{"compound": "triclinic Bi2F12Sr (01-1) surface", "space_group": "P-1", "system": "from the bulk band edges", "method": "ML-DFT-HSE06", "valence band maximum below the vacuum level [eV]": 11.9}
{"compound": "monoclinic Mg9Se8Te4Zn3 (100) surface", "space_group": "Cc", "system": "from the bulk band edges", "method": "ML-DFT-HSE06", "valence band maximum below the vacuum level [eV]": 6.3}
{"compound": "orthorhombic sodium ditungstate (100) surface", "space_group": "Pnma", "system": "from the bulk band edges", "method": "ML-DFT-r2SCAN", "valence band maximum below the vacuum level [eV]": 6.8}
{"compound": "monoclinic BH2NO (010) surface", "space_group": "Cc", "system": "from the bulk band edges", "method": "ML-DFT-HSE06", "valence band maximum below the vacuum level [eV]": 7.0}
{"compound": "cubic RhSSb (110) surface", "space_group": "P2_13", "system": "from the bulk band edges", "method": "ML-DFT-r2SCAN", "valence band maximum below the vacuum level [eV]": 5.3}
{"compound": "Sr5C2N6", "space_group": "C2/c", "system": "(11-1) surface, from the bulk band edges", "method": "ML-DFT-HSE06", "valence band maximum below the vacuum level [eV]": 3.1}
{"compound": "hexagonal aluminum arsenide (10-10) surface", "space_group": "P6_3mc", "system": "from the bulk band edges", "method": "ML-DFT-r2SCAN", "valence band maximum below the vacuum level [eV]": 5.5}
{"compound": "orthorhombic BeO16S4Zn3 (001) surface", "space_group": "Pnma", "system": "from the bulk band edges", "method": "ML-DFT-HSE06", "valence band maximum below the vacuum level [eV]": 9.2}